Compound & Symmetry & Case & Method & Remark & Result \\
\hline
Ca2Ir4ZnAs3 & P-4m2 & - & ML-r2SCAN meta-GGA & - & predicted band gap 0.00 eV \\
Ti2CuGePd4Au & Amm2 & (013) surface & ML-r2SCAN meta-GGA & - & adsorption energy of F by r2SCAN -1.84 eV \\
Al2O3/crystalline YZrN2 interface & - & - & ML-r2SCAN meta-GGA & a learned potential made the glass & unrelaxed work of separation 1.92 J/m² \\
CsDyO2 & P6_3/mmc & point defect Sr(Cs) & ML-r²SCAN with HSE06 band edges & further charges may be stable; 4f levels left out & transition level above valence band (+1/0) 4.26 eV \\
amorphous SiO2/HfO2 stack with an oxide layer whose cations are 50% scandium and 50% sodium & - & - & ML-r2SCAN meta-GGA & a learned potential made the glass; this method failed a lab check; the HfO2 is largely crystalline & threshold shift -0.963 V \\
AgCuO & I4/mmm & - & ML-r2SCAN meta-GGA & without LO-TO splitting & top optical phonon 635 cm-1 \\
Li8In7GaSe8S8 & C2 & (10-1) surface & ML-r2SCAN meta-GGA & - & surface energy 0.50 J/m2 \\
Si3Fe4Ni9 & Pm-3m & - & ML-r2SCAN meta-GGA & - & bulk modulus 208 GPa \\
BeSe(110)/BaAl2Te4(100) & - & - & ML-r²SCAN+rVV10 with HSE06 band edges & - & valence offset (film less substrate) -0.23 eV \\
Sb2SeS2 & Immm & migration of the antimony interstitial, ion charge: 3, path: the easiest & ML-r²SCAN+rVV10 on a learned potential's paths & - & migration barrier 0.38 eV \\
magnesium boron nitride (Mg3BN3) & P4/mmm & point defect V(N) & ML-DD-RSH-CAM & further charges may be stable & transition level above valence band (+1/0) 1.75 eV \\
Sc2Mg(SO4)2·6H2O & P2_1/c & - & ML-HSE06 hybrid DFT & - & predicted band gap 6.61 eV \\
Cs3TaNb2B6O18 & Pc & (111) slab & ML-r2SCAN meta-GGA & - & ionization energy 5.82 eV \\
MnZrO3 & R3c & - & ML-r2SCAN meta-GGA & - & shear modulus 73 GPa \\
amorphous Ge0.58Ba0.42O1.58 & - & - & ML-r²SCAN+rVV10 & a learned potential made the glass & Young's modulus 49.7 GPa \\
BiPrO3 & R-3c & (10-14) surface & ML-r²SCAN+rVV10 & 4f levels left out & ionization energy 4.86 eV \\
amorphous silicon calcium boron oxynitride (Si0.59Ca0.27B0.14O1.313N0.232) & - & - & ML-r²SCAN with HSE06's shift & a learned potential made the glass; this method failed a lab check & predicted Tauc gap 5.88 eV \\
Sn2As2Se6 & P2_1/c & point defect P(Se) & ML-r²SCAN+rVV10 with HSE06 band edges & further charges may be stable & transition level above valence band (0/-1) 0.18 eV \\
K(110) on YF3(111) (β-YF3 structure) & - & - & ML-r²SCAN+rVV10 & this method failed a lab check & work of separation 0.42 J/m² \\
Cu(001)/ZnTiO3(10−14) & - & - & ML-r²SCAN+rVV10 & this method failed a lab check & work of separation 1.17 J/m² \\
Cu6YGa(BO3)6 & R-3 & at 300 K & ML-r2SCAN meta-GGA & - & isotopically pure lattice thermal conductivity 2.70 W/(m K) \\
Fm-3m Ir(110) on R-3m KTbS2(10-14) & - & - & ML-r²SCAN+rVV10 with HSE06 band edges & this method failed a lab check; 4f levels left out & electron barrier 1.01 eV \\
Li2YO3 & Pnn2 & Li vacancy & ML-HSE06 hybrid DFT & further charges may be stable & transition level above valence band (0/-1) 0.86 eV \\
CoB9P9W5 & Fmm2 & (010) slab & ML-r2SCAN meta-GGA & - & surface energy 2.02 J/m2 \\